Crystal	Symmetry	Method	Spectral extent of optical hyperbolicity [eV]
CaHf4Mg2	Cmmm	ML-r2SCAN	0.000
ScMn4P3	Imm2	ML-r2SCAN	0.000
Mg32Ti8In5Au35	F222	ML-r2SCAN	0.000
Sr5Rh2Al	I4/mcm	ML-r2SCAN	0.000
Lu4GaTeS2	P2/m	ML-r2SCAN	0.000
SmCoGa5	P4/mmm	ML-r2SCAN	0.000
Ba2Ni3ZnY4	P-4m2	ML-r2SCAN	0.000
CaSc10Ta4SbC6	P21	ML-r2SCAN	0.000
CsY18Au38	P4/mmm	ML-r2SCAN	0.000
Mg2GaGe	P21/m	ML-r2SCAN	0.004
Ga16H8CN	R-3m	ML-r2SCAN	0.000
Er2VO2	I4/mmm	ML-r2SCAN	0.475
V2MgIn	P4/mmm	ML-r2SCAN	0.001
LaCu3Zn2	Cmmm	ML-r2SCAN	0.000
Al5P2	Ibam	ML-r2SCAN	0.000
Sc3MnIr2	Pmc21	ML-r2SCAN	0.000
Sr3CaAl14Ga2	Cmmm	ML-r2SCAN	0.000
K2Pt4Ga3Al	P-4m2	ML-r2SCAN	0.000
Y8AsP3Po4	R-3m	ML-r2SCAN+rVV10	0.381
Y3Ni2Zn4	C2/m	ML-r2SCAN	0.000
Ti3Cr9Ir4W12	C2/m	ML-r2SCAN	0.000
Mg9In4SiSn3C3	P1	ML-r2SCAN	0.002
Ca2Eu3Zn3IrRh	R-3m	ML-r2SCAN	0.000
Mg3Au2Cu	P-1	ML-r2SCAN	0.000
Ca2NiPdN	P4/mmm	ML-r2SCAN	0.246
Ba3Ag4Pt2	C2/m	ML-r2SCAN	0.000
La2ZnGa7Fe6Ag4	P21/c	ML-r2SCAN	0.000
Ba2Ho2Ti2Ge3Pt11	P4/mmm	ML-r2SCAN	0.000
Ca16Ga6Ag3Pd	Cmmm	ML-r2SCAN	0.000
Zr3ZnPdPt	P321	ML-r2SCAN	0.000
Y2IrPtAl4	P4/mmm	ML-r2SCAN	0.000
Nb5Cu7Te14Rh42Se2	P3m1	ML-r2SCAN	0.000